* NbON (niobium oxynitride) (space group I41md, no. 109): ML-DFT-r2SCAN CBM effective mass 0.52 m0
* Y2Se5O13 (space group P-1, no. 2): ML-r2SCAN+rVV10 CBM effective mass 3.0 m0
* SrHgBr2 (space group R-3m, no. 166): ML-r2SCAN+rVV10 CBM effective mass 0.61 m0
* SrHF (strontium hydride fluoride) (space group Cmc21, no. 36): ML-r2SCAN+rVV10 CBM effective mass 0.76 m0
* SrMoO4 (strontium molybdate) (space group Immm, no. 71): ML-DFT-r2SCAN CBM effective mass 1.96 m0
* YCuTeO6 (space group P-31c, no. 163): ML-DFT-r2SCAN CBM effective mass 15.0 m0
* La2MgCrAu2O10 (space group P-1): ML-DFT-r2SCAN CBM effective mass 6.8 m0
* KrF2 (krypton difluoride) (space group I4/mmm, no. 139): ML-r2SCAN+rVV10 CBM effective mass 1.22 m0
* BaTi2F11 (space group Ima2, no. 46): ML-DFT-r2SCAN CBM effective mass 21.5 m0
* Bi3SeBr7 (space group P3m1, no. 156): ML-r2SCAN+rVV10 CBM effective mass 0.48 m0
* K3Ag3Ge6Te5Se4 (space group Cc, no. 9): ML-r2SCAN+rVV10 CBM effective mass 0.51 m0
* CaLaPS (space group R3m): ML-r2SCAN+rVV10 CBM effective mass 0.38 m0
* ScTaCdGaF13 (space group P-1, no. 2): ML-DFT-r2SCAN CBM effective mass 13.2 m0
* C12H9IrO3 (space group P-1, no. 2): ML-r2SCAN+rVV10 CBM effective mass 5.3 m0
* C16H12N3O4Re (space group P-1, no. 2): ML-r2SCAN+rVV10 CBM effective mass 8.3 m0
* In10H3Cl6NO (space group P21): ML-r2SCAN+rVV10 CBM effective mass 0.75 m0